rhombohedral Ca₃AgAl₈ (space group R3m) was studied in ML-r2SCAN meta-GGA, where its plasma frequency equals 4.84 eV.